Estimated by a model fitted to DFT

[ML-estimated r²SCAN+rVV10] P6422 TaSi2(0001) on P212121 BaGeO3(001) (remark: this method failed a lab check: work of separation): work of separation = 0.99 J/m²
[ML-estimated r²SCAN+rVV10] tetragonal Ta3B2 (111)/tetragonal Nb3Si2 (100): work of separation = 4.72 J/m²
[ML-estimated r²SCAN+rVV10] tetragonal CoPt (101)/rhombohedral La2GeI2 (0001) (remark: this method failed a lab check: work of separation): work of separation = 0.39 J/m²
[ML-estimated r²SCAN+rVV10] body-centered cubic Mo (100)/tetragonal YSi2 (001): work of separation = 4.3 J/m²